These calculated values have been blurred a little, so none is exact.

Density functional theory with approximate r2SCAN puts the pair binding energy (isolated defects minus complex) for P_{C}¹⁺ + O_{i}⁰ → (P_{C}-O_{i})¹⁺ for oxygen in an interstitial position next to a substitutional phosphorus impurity at the carbon site in 4H-SiC (remark: P_C–O_i(+1) is lower with its parts further apart) at -0.06 eV.
Estimated pair binding energy (isolated defects minus complex) for N_{O}¹⁺ + H_{i}¹⁺ → (N_{O}-H_{i})²⁺ for hydrogen in an interstitial position next to a substitutional nitrogen impurity at the oxygen site in hafnon (HfSiO4) (approximate HSE06): 0.9 eV.
Property: pair binding energy (isolated defects minus complex) for Mg_{Sc}¹⁻ + V_{Sc}¹⁺ → (Mg_{Sc}-V_{Sc})⁰; system: a vacancy on the scandium sublattice next to a substitutional magnesium impurity at the scandium site in cubic Sc2O3 (remark: the host may rearrange around v_Sc(+1)); approximate HSE06 value: 0.29 eV.
For a substitutional beryllium impurity at the gallium site next to a substitutional aluminum impurity at the gallium site in beta-Ga2O3, the approximate HSE06 pair binding energy (isolated defects minus complex) for E_F = E_v + E_g/2 is about 0.0 eV.
The approximate HSE06 data give the pair binding energy (isolated defects minus complex) for P_{S}¹⁻ + V_{Mo}⁰ → (P_{S}-V_{Mo})¹⁻ for a vacancy on the molybdenum sublattice next to a substitutional phosphorus impurity at the sulfur site in molybdenite (MoS2) (P63/mmc) (remark: P_S–v_Mo(-1) can rearrange into a lower defect; P_S–v_Mo can rearrange into a lower defect) as about 1.5 eV.
The approximate r2SCAN prediction for the pair binding energy (isolated defects minus complex) for Al_{Si}¹⁻ + V_{O}¹⁻ → (Al_{Si}-V_{O})²⁻ of a vacancy on the oxygen sublattice next to a substitutional aluminum impurity at the silicon site in zircon-type HfSiO4 is -0.94 eV.
Checked the approximate r2SCAN pair binding energy (isolated defects minus complex) for F_{O}¹⁺ + V_{O}⁰ → (F_{O}-V_{O})¹⁺ for a vacancy on the oxygen sublattice next to a substitutional fluorine impurity at the oxygen site in low quartz (SiO2) and got about 0.23 eV.
When W on Hf's site next to a vacancy of O in HfZrO4 (Pc, an ordered alloy) is treated with approximate HSE06, the pair binding energy (isolated defects minus complex) for E_F = E_v + E_g/2 is about 0.2 eV.
Approximate HSE06 puts the pair binding energy (isolated defects minus complex) for p-type limit, E_F = E_v for hydrogen in an interstitial position next to hydrogen in an interstitial position in α-SnO at about 0.1 eV.
The approximate PBE0 prediction for the pair binding energy (isolated defects minus complex) for C_{O}³⁺ + Hf_{Zr}⁰ → (C_{O}-Hf_{Zr})³⁺ of a substitutional hafnium impurity at the zirconium site next to a substitutional carbon impurity at the oxygen site in m-ZrO2 is about -0.18 eV.
Entry for a nitrogen self-interstitial next to a substitutional manganese impurity at the gallium site in hexagonal GaN: approximate HSE06 pair binding energy (isolated defects minus complex) for p-type limit, E_F = E_v = about 0.2 eV.
[approximate HSE06] The pair binding energy (isolated defects minus complex) for Fermi level at the host's own trapped hole's level for N on O's site next to interstitial Li in β-Ga2O3 (C2/m) is about -2.52 eV.
Evaluating the pair binding energy (isolated defects minus complex) for N_{O}¹⁻ + H_{i}¹⁺ → (N_{O}-H_{i})⁰ for hydrogen in an interstitial position next to a substitutional nitrogen impurity at the oxygen site in theta-Al2O3 with approximate HSE06 gives about 2.35 eV.
Within approximate HSE06, the pair binding energy (isolated defects minus complex) for V_{Sr}¹⁻ + V_{Sr}⁰ → (V_{Sr}-V_{Sr})¹⁻ for a strontium divacancy in tetragonal SrTiO3 (remark: sensitive to the host's soft mode; the perfect host can distort, which the reference lacks; the host may rearrange around v_Sr–v_Sr(-1); the host may rearrange around v_Sr(0)) comes to 0.8 eV.
We report the approximate r2SCAN pair binding energy (isolated defects minus complex) for Re_{Mo}¹⁺ + Se_{S}⁰ → (Re_{Mo}-Se_{S})¹⁺ for a substitutional selenium impurity at the sulfur site next to a substitutional rhenium impurity at the molybdenum site in 2H-MoS2 (P63/mmc) (remark: the donor level of Re_Mo is probably too deep) as 0.16 eV.
The approximate HSE06 data give the pair binding energy (isolated defects minus complex) for F_{O}¹⁻ + Y_{La}⁰ → (F_{O}-Y_{La})¹⁻ for a substitutional yttrium impurity at the lanthanum site next to a substitutional fluorine impurity at the oxygen site in hexagonal La2O3 as -0.2 eV.
